Machine-learning estimates, not calculations

monoclinic zirconia [P21/c], Si-In pair (Si(Zr)–In(Zr)) by ML-estimated hybrid DFT (HSE06) -> complex binding energy for In(Zr)⁰ + Si(Zr)⁺ → (In(Zr)–Si(Zr))⁺ (positive if bound) 0.59 eV
silicon (Si) [Fd-3m], vacancy-assisted diffusion of substitutional Nb on Si sites, diamond-cubic, -1 charge state by surrogate DFT (r2SCAN) -> migration barrier 2.11 eV
HZO (HfZrO4) [Pc], O-Fe pair (O(i)–Fe(Zr)), ordered alloy phase by ML-predicted hybrid DFT (HSE06) (remark: shallow levels aren't counted) -> (0/+) thermodynamic transition level above the valence band edge 1.01 eV
beta-silicon nitride, Zr-Ti pair (Zr(Si)–Ti(Si)) by ML-estimated hybrid DFT (HSE06) (remark: shallow levels aren't counted) -> (−/0) thermodynamic transition level below the conduction band edge 2.3 eV
4H-silicon carbide [P63mc], S-Be pair (S(C)–Be(C)) by ML-estimated hybrid DFT (HSE06) -> complex binding energy for Be(C)⁰ + S(C)²⁺ → (Be(C)–S(C))²⁺ (positive if bound) 0.64 eV
zinc telluride (ZnTe) [F-43m], interstitial Lu diffusion, zinc-blende, +3 charge state by estimated hybrid DFT (HSE06) -> migration barrier 1.38 eV
wurtzite gallium nitride [P63mc], F-P pair (F(i)–P(Ga)) by ML-estimated hybrid DFT (HSE06) (remark: shallow levels aren't counted) -> (−/+) thermodynamic transition level above the valence band edge 3.17 eV
wurtzite aluminum nitride, Ge-As pair (Ge(Al)–As(N)) by estimated hybrid DFT (HSE06) -> complex binding energy for neutral defects (positive if bound) 0.91 eV